Rough figures, taken from calculations and perturbed at random.

Checked the approximate r2SCAN+rVV10 with HSE06 band edges valence offset (film less substrate) for P-3m1 La2O3(0001) on I4/mmm Ba2HfS4(001) and got about -1.3 eV.
When the In0.25Ga0.75As-on-GaAs(001) heterointerface is treated with approximate HSE06, the conduction band offset (In0.25Ga0.75As less GaAs) is about -0.3 eV.
The predicted migration barrier (in all three dimensions) for In_i migration in zincblende cadmium telluride (F-43m, 3+ charge state) (remark: In r2SCAN a form with the displaced host atom further from the guest, or the host further rearranged, lies up to 0.6 eV below the lowest compact form), using approximate r²SCAN, is 0.79 eV.
In approximate HSE06, the metastable transition level below conduction band (-1/-2) associated with the (B_Si + Cu_i) complex in low quartz (silica) (remark: the host may rearrange around B_Si–Cu_i(-2)) is about 1.6 eV.
The approximate LDA (VASP, on a learned potential's structure) number for the segregation energy per defect of a Σ = 7 (123) boundary in W with F inserted into interstice 1 is -3.5 eV.
The hole barrier for bcc Mo(110) deposited on cubic RuS2(100) (remark: this method failed a lab check: a barrier's change between two metals on one substrate), according to approximate r2SCAN+rVV10 with HSE06 band edges, is 1.6 eV.
Using approximate HSE06, we find that the migration barrier (along [0 1 0]) for N_i migration in θ-alumina (C2/m, 3- charge state) is 1.61 eV.
When W_i migration in zircon-type ZrSiO4 (I41/amd, 2+ charge state, unpaired electrons: 2) (remark: If the spin changes on the way, to 0 unpaired electrons, the barrier in r2SCAN could be as low as 0.99 eV; If the spin changes on the way, to 0 unpaired electrons, the barrier in HSE06 could be as low as 1.05 eV) is treated with approximate r²SCAN, the upper bound on the migration barrier (in all three dimensions) is about 3.33 eV.
We consider the cubic InSb(110)/α-Ge3N4(10-10) heterointerface, for which the approximate r2SCAN+rVV10 with HSE06 band edges conduction offset (film less substrate) is -2.06 eV.
Checked the approximate HSE06 binding energy (positive if they attract) (between neutral defects) for the (As_Si + B_Si) complex in alpha-quartz silica and got 4.22 eV.
Next is monolayer WSSe (S side down) on Ti(10-11), where approximate r2SCAN+rVV10 puts the unrelaxed work of separation at about 2.96 J/m².
If you need the electron barrier from the lower sheet into the upper for the MoxW1−xS2 (x = 0.5)/ZrSe2 vdW heterojunction, approximate r2SCAN+rVV10 with HSE06 band edges gives about 0.66 eV.
Approximate r²SCAN unrelaxed work of separation for a crystalline Ti3Al/a-ZrO2 gate stack, with 2 interfacial O atoms per nm² (remark: a learned potential made the glass): 4.04 J/m².
The approximate HSE06 value of the migration barrier (in all three dimensions) for Zr_i migration in diamond-cubic carbon (Fd-3m, neutral charge state) (remark: r2SCAN's barrier changed by +0.37 eV from the smaller supercell to the larger, so it may not be converged in the cell's size) is about 3.0 eV.
Entry for the (V_B + V_N) complex in BN (boron nitride) (F-43m): approximate HSE06 transition level above valence band (+2/+1) = about 0.97 eV.
